{"formula": "Ca2Zr12Ni2Sn15Ge8", "sg": "P1", "xc": "ML-r2SCAN meta-GGA", "bulk modulus [GPa]": 92}
{"formula": "V3TcIr4", "sg": "C2/c", "xc": "ML-r2SCAN meta-GGA", "bulk modulus [GPa]": 304}